Approximate values from a learned model for materials that may not exist (not first-principles results).

ML-r2SCAN+rVV10 gives Rb2Ni2PtSe4 (#69) a hole effective mass m_h* of 2.19 m_e.
ML-r2SCAN with HSE06's shift predicts that amorphous Te26.3Ti7O66.7 (remark: a learned potential made the glass; this method failed a lab check) has an estimated E_Tauc of 3.53 eV.
ML-r2SCAN+rVV10 gives the ZrTe homobilayer (remark: this method failed a lab check) a separation energy per unit area of 0.493 J/m2.
ML-r2SCAN+rVV10 gives amorphous Si75H25 at 1.821 g/cm³ (remark: a learned potential made the glass) a Young's modulus of elasticity of 61 GPa.
ML-r2SCAN+rVV10 with HSE06 band edges predicts that orthorhombic TlF(100) on top of monoclinic PbTi3O7(100), coincidence cell 3 has a valence-band offset (film minus the substrate) of -0.23 eV.
ML-r2SCAN+rVV10 with HSE06 band edges gives tetragonal KGa3(112) on top of cubic SrO(100) a valence-band offset (film minus the substrate) of 2.94 eV.
ML-HSE06+SOC predicts that the C1−xAsx (x = 0.125)/Zn0.3125Cd0.625Mg0.0625S heterojunction (substrate: Si(110)) (remark: this method failed a lab check) has a conduction-band offset (second layer minus the first layer) of -0.63 eV.
an ML model of a learned potential predicts that amorphous Si20.7Ta12.2O57.7N9.4 has a mass density (ρ) of 4.19 g/cm³.
ML-r2SCAN with hybrid band edges gives the Hf2O3–4H-SiC interface (remark: a learned potential made the glass; this method failed a lab check) a conduction-band offset (insulator minus the semiconductor) of 0.67 eV.
ML-r2SCAN+rVV10 predicts that a (201) slab of PbBr2 (lead bromide) (#136) (from the bulk band edges) has an E_vac − E_VBM of 6.56 eV.
ML-DFT-r2SCAN predicts that amorphous Zn37.1W4.5Ga3.1O55.3 (remark: a learned potential made the glass) has a zero-frequency dielectric constant of 13.9.
ML-DFT-r2SCAN gives the (310) surface of Ba3ThB24 (Im-3m) a surface energy of 2.03 J/m2.
ML-DFT-r2SCAN predicts that a (105)-oriented Ta2ReC2 surface (#139) has a surface energy of 2.33 J/m2.
ML-DFT-r2SCAN gives amorphous Hf30.6Pb4.2O65.3 (remark: a learned potential made the glass) a zero-frequency dielectric constant of 19.9.
ML-r2SCAN+rVV10 gives HfVSe4 (#10) a ΔE_f of -1.15 eV atom⁻¹.
ML-DFT-r2SCAN predicts that Na2Sr6Sb4S3O4 (#15) (at 300 K) has a k_L (no isotope scattering) of 1.76 W/m·K.
ML-r2SCAN+D3 predicts that amorphous silicon-arsenic-tellurium (21 at.% Si, 41 at.% As and 38 at.% Te) (remark: a learned potential made the glass) has an estimated band gap excluding tail states of 1.25 eV.
ML-DFT-PBEsol gives the (104) surface of Hf2Zr2Sn2O (P4/nmm) a surface energy of 1.33 J/m2.
ML-DFT-r2SCAN predicts that K7Bi7Sb2SeS16 (#63) has an ε_∞ (r2SCAN) of 8.2.
ML-DFT-r2SCAN gives Y3SnSe4 (#164) a Drude plasma energy ħΩ_p of 2.19 eV.
ML-r2SCAN+rVV10 with HSE06 band edges predicts that a Cu_Se center in ordered BeSe0.5S0.5 (#112) (in the growth that favours it most) (remark: further charges may be stable) has a formation energy (E_F = E_g/2) of 2.95 eV.
ML-HSE06+SOC predicts that In0.125Al0.875P/AlAs0.875Sb0.125 on GaAs(001) (remark: this method failed a lab check) has a valence-band offset (first layer minus the second layer) of -0.62 eV.
ML-DFT-r2SCAN gives Hf3Tc4Zn (#123) a Drude plasma energy ħΩ_p of 5.50 eV.
ML-r2SCAN+rVV10 predicts that a tetragonal CuMnAs(100)/cubic InP(111)A junction, coincidence cell 4 (remark: this method failed a lab check) has a work of separation per unit area of 1.68 J/m2.